Predictions of a model fitted to DFT for possibly hypothetical materials (not first-principles results)

ML-r2SCAN+rVV10 run on Hf (0001) with a NiSb (0001) overlayer finished: contact potential = 0.0 eV